Compound & Space group & System & Method & Result \\
\hline
Hg$_{2}$AgI$_{2}$Cl & No. 36 & - & ML-r2SCAN+rVV10 & m$_{e}$* along c 0.43 mₑ \\
GaAuSb & No. 42 & - & ML-r²SCAN & interband ε$_{2}$ at 3 eV 15.7 \\
YbRh$_{2}$TeP & No. 129 & - & ML-r²SCAN & E-modulus 115 GPa \\
BaAg & No. 194 & - & ML-r²SCAN & mean atomic volume 39.4 Å^3/atom \\
SrIr2Zn2 & I4/mmm & - & ML-r²SCAN & magnetisation μ$_{0M}$ 0.017 T \\
LaTi6Zn10Co11 & Immm & - & ML-r²SCAN & reflectance at the dip 53.5 % \\
YFeO$_{3}$ (yttrium orthoferrite) & No. 33 & - & ML-r²SCAN & ω$_{max}$ 678 1/cm \\
AcAuO3 & Imma & at 300 K & ML-r²SCAN & LTC along the c-axis 7.2 W/m·K \\
AgBiSiS$_{4}$ & No. 82 & - & ML-r²SCAN & highest longitudinal piezoelectric constant e 0.80 C/m² \\
SrCoIrGe2 & I-4m2 & - & ML-r²SCAN & ρλ product along the best axis 18.9 ×10⁻¹⁶ Ω m² \\
Ti4Rh3Pd & R-3m & - & ML-r²SCAN & reflectance (λ = 650 nm) 50.2 % \\
Nb$_{4}$GeB$_{2}$P & No. 187 & - & ML-r²SCAN & daylight transmittance of a 10 nm film 23.3 % \\
YLi3Te3 & R-3 & - & ML-r2SCAN+rVV10 and r2SCAN & average longitudinal optical (LO) phonon energy 30.8 meV \\
GaTeBr & No. 14 & - & ML-r2SCAN+rVV10 shifted to the HSE06 gap & estimated E$_{onset}$ − E$_{g}$ 0.141 eV \\
La$_{2}$HgS$_{4}$ & No. 12 & - & ML-r2SCAN+rVV10 & spin-orbit-corrected formation energy per atom -1.82 eV per atom \\
KCeAsS$_{4}$ & No. 4 & - & ML-r2SCAN+rVV10 & CB1–CB2 separation within the CBM spin channel 0.00 eV \\